# ML estimates for known or invented materials (not first-principles results)

Zr5Si3 on SiGe(110) by ML-r²SCAN with HSE06 band edges (remark: this method failed a lab check) => barrier height Φ$_{Bn}$ 0.55 eV
ZrNi$_{2}$Ga in contact with AlGaAs$_{2}$ (110) by ML-r²SCAN with HSE06 band edges (remark: this method failed a lab check) => barrier height Φ$_{Bn}$ 0.77 eV
FeGe on AlGaN2(000-1) by ML-r²SCAN with HSE06 band edges (remark: this method failed a lab check) => barrier height Φ$_{Bn}$ 1.34 eV
LaZn$_{5}$ in contact with 6H-SiC (0001) by ML-r²SCAN with HSE06 band edges (remark: this method failed a lab check) => barrier height Φ$_{Bn}$ 0.93 eV
Y$_{2}$In in contact with InP (001) by ML-r²SCAN with HSE06 band edges (remark: this method failed a lab check) => barrier height Φ$_{Bn}$ 0.02 eV
ScNi2 on β-Ga2O3(100) by ML-r²SCAN with HSE06 band edges (remark: this method failed a lab check) => barrier height Φ$_{Bn}$ 0.09 eV
Ti$_{3}$Pt$_{5}$ in contact with AlN (0001) by ML-r²SCAN with HSE06 band edges (remark: this method failed a lab check) => barrier height Φ$_{Bn}$ 2.92 eV
ScIr$_{2}$ in contact with Ge (001) by ML-r²SCAN with HSE06 band edges (remark: this method failed a lab check) => barrier height Φ$_{Bn}$ 0.39 eV